Estimates, from a fitted model

Columns: ML-estimated low-frequency dielectric constant; ML-estimated energy gap [electronvolts]; ML-estimated formation energy [eV/atom]; ML-estimated room-temperature thermal conductivity [W/m·K]
La4As2S3 20 1.07 -2.2 1.62
Au2Ba4O15P2Pr2 12 2.79 -2.8 1.64
La4O12Pt3 16 1.66 -2.4 3.78
B3CeNi4O10 10 3.12 -2.3 5.1
Ba2Dy0.8Ho0.2NbCe0.018O6.04 41 3.77 -3.4 2.42
BaF10Gd3I 10 5.73 -4.1 1.60
BCa2O6Ta 22 4.56 -3.2 2.96
Cr2CuO10Sm4 20 1.95 -3.1 2.52